Estimates for ideal, clean interfaces

crystal & theory & remark & result \\
\hline
film of CaCu5-type YCo5 (10-10) on tetragonal Ba2ZnN2 (101) & estimated r2SCAN+rVV10 & this method failed a lab check: work of separation & interface separation energy 0.85 J/m^2 \\
film of hexagonal Hf5Ge3 (10-11) on tetragonal Ta2Ni (101) & estimated r2SCAN+rVV10 & - & interface separation energy 4.09 J/m^2 \\
film of hexagonal Zn (0001) on A15 Nb3Te (110) & estimated r2SCAN+rVV10 & - & interface separation energy 3.67 J/m^2 \\
film of Pu2C3-type Y2C3 (110) on tetragonal TaMoN (001) & estimated r2SCAN+rVV10 & - & interface separation energy 1.78 J/m^2 \\
film of tetragonal TiAl (101) on cubic CoSi (110) & estimated r2SCAN+rVV10 & - & interface separation energy 3.25 J/m^2 \\
I4/mcm Mo5Si3(110) on F-43m NbFeSb(110) & estimated r2SCAN+rVV10 & this method failed a lab check: work of separation & interface separation energy 3.52 J/m^2 \\
Ba (110) bonded to N-terminated Ti3AlN (111) & estimated r2SCAN+rVV10 & this method has passed no lab check, and failed one on pairs that react & work of interfacial separation per unit area 1.82 J/m^2 \\
film of rhombohedral IrF3 (10-11) on cubic Ge (111) & estimated r2SCAN+rVV10 & - & interface separation energy 2.17 J/m^2 \\
Pnnm PtGe2(010) on F-43m GaAs(100) & estimated r2SCAN+rVV10 & this method failed a lab check: work of separation & interface separation energy 1.49 J/m^2 \\
P6/mmm ZrB2(10-11) on I4/mcm Pt3Ge(112) & estimated r2SCAN+rVV10 & - & interface separation energy 4.09 J/m^2 \\
film of cubic LaRu2 (110) on hexagonal MoS2 (0001) & estimated r2SCAN+rVV10 & this method failed a lab check: work of separation & interface separation energy 1.64 J/m^2 \\
film of orthorhombic Ru5Si3 (010) on monoclinic Ni3Sn4 (001) & estimated r2SCAN+rVV10 & - & interface separation energy 3 J/m^2 \\
film of orthorhombic Cu2SnTe3 (101) on rhombohedral YI3 (0001) & estimated r2SCAN+rVV10 & this method failed a lab check: work of separation & interface separation energy 0.21 J/m^2 \\
Pm-3n V3Ge(100) on R-3m LiRhO2(10-14) & estimated r2SCAN+rVV10 & this method failed a lab check: work of separation & interface separation energy 3.3 J/m^2 \\
P4/mmm NbIr(110) on P4/mmm FePd(101) & estimated r2SCAN+rVV10 & - & interface separation energy 4.08 J/m^2 \\
Fd-3m MgCu2(110) on Fm-3m LiBr(100) & estimated r2SCAN+rVV10 & this method failed a lab check: work of separation & interface separation energy 0.53 J/m^2 \\
Ca (111) bonded to Nb-terminated Nb2AlC (0001) & estimated r2SCAN+rVV10 & this method has passed no lab check, and failed one on pairs that react & work of interfacial separation per unit area 2.31 J/m^2 \\
film of rhombohedral Ti5Al2C3 (0001) on cuprite Cu2O (111) & estimated r2SCAN+rVV10 & this method failed a lab check: work of separation & interface separation energy 5.3 J/m^2 \\
Ir (111) bonded to Mg-terminated KMgF3 (001) & estimated r2SCAN+rVV10 & this method failed a lab check: a work of adhesion's change between two substrates & work of interfacial separation per unit area 0.57 J/m^2 \\
P-62m Pd2Si(10-10) on Fm-3m RbCl(110) & estimated r2SCAN+rVV10 & this method failed a lab check: work of separation & interface separation energy 0.57 J/m^2 \\
I41/amd MoB(001) on Fm-3m PmPo(100) & estimated r2SCAN+rVV10 & - & interface separation energy 2.14 J/m^2 \\
Fm-3m Cu(111) on P4/mmm K2PtCl4(111) & estimated r2SCAN+rVV10 & this method failed a lab check: work of separation & interface separation energy 0.42 J/m^2 \\
I41/amd YSi2(001) on P-6m2 NbN(10-11) & estimated r2SCAN+rVV10 & - & interface separation energy 3.11 J/m^2 \\
film of orthorhombic Ir2Si (001) on rock-salt InTe (111) & estimated r2SCAN+rVV10 & - & interface separation energy 2.19 J/m^2 \\
P-6m2 NbN(10-11) on P4/nmm AcOCl(001) & estimated r2SCAN+rVV10 & this method failed a lab check: work of separation & interface separation energy 0.73 J/m^2 \\
film of tetragonal NbPd3 (101) on tetragonal Ba4As2O (101) & estimated r2SCAN+rVV10 & this method failed a lab check: work of separation & interface separation energy 1.75 J/m^2 \\
film of hexagonal YCu5 (0001) on delafossite PtCoO2 (11-20) & estimated r2SCAN+rVV10 & - & interface separation energy 3.49 J/m^2 \\
film of trigonal Ni2In3 (10-10) on hexagonal LaCu2 (10-11) & estimated r2SCAN+rVV10 & - & interface separation energy 2.43 J/m^2 \\
film of orthorhombic Pd3S (111) on bcc Li (110) & estimated r2SCAN+rVV10 & - & interface separation energy 2.7 J/m^2 \\
film of cubic SrCl2 (110) on rhombohedral Al2O3 (01-12) & estimated r2SCAN+rVV10 & - & interface separation energy 0.6 J/m^2 \\
film of cubic TiIr3 (111) on cubic ScSe (100) & estimated r2SCAN+rVV10 & - & interface separation energy 2.49 J/m^2 \\
film of cubic LaPd3 (111) on hexagonal Al5C3N (0001) & estimated r2SCAN+rVV10 & this method failed a lab check: work of separation & interface separation energy 1.53 J/m^2 \\